Surrogate-model predictions for known or invented materials

| crystal | space group | functional | electron effective mass [m0] |
|---|---|---|---|
| Cu3 Np1 S6 Si1 Tl1 | Cmcm, No. 63 | ML-r²SCAN+rVV10 | 9.5 |
| CoTi2O2(PO4)2 | P21/c | ML-r²SCAN+U | 11.2 |
| I3 La2 O1 | C2/m, No. 12 | ML-r²SCAN+rVV10 | 2.55 |
| Ba1 S1 Se3 Sn2 Sr1 | P2₁, No. 4 | ML-DFT (r2SCAN) | 0.45 |
| beryllium selenide | F-43m, No. 216 | ML-r²SCAN+rVV10 | 0.36 |
| Cd1 Cl5 K3 | I4/mcm, No. 140 | ML-r²SCAN+rVV10 | 0.56 |
| cesium hexafluororhenate(IV) | P-3m1, No. 164 | ML-DFT (r2SCAN) | 38 |
| Cl6 Cu1 K1 Os1 | C2, No. 5 | ML-r²SCAN+rVV10 | 10.6 |
| As2 Ho1 Li1 Zn1 | P3m1, No. 156 | ML-DFT (r2SCAN) | 0.38 |
| Al1 F1 H4 Rb2 | P4/mmm, No. 123 | ML-DFT (r2SCAN) | 0.49 |
| Ba1 Cr1 Fe2 O5 | I4/mcm, No. 140 | ML-r²SCAN+U | 3.2 |
| C₁₉H₁₄N₂O₄ | P-1, No. 2 | ML-r²SCAN+rVV10 | 7.9 |
| Ag3 Np1 S8 Sc3 | R-3m, No. 166 | ML-r²SCAN+rVV10 | 4.1 |
| F2 H5 N1 | Pmna, No. 53 | ML-r²SCAN+rVV10 | 0.60 |
| Cs3 F8 Fr1 H4 | P4/mmm, No. 123 | ML-r²SCAN+rVV10 | 0.51 |
| C₁₀H₈CdCl₄O₂ | P2₁/c, No. 14 | ML-r²SCAN+rVV10 | 4.2 |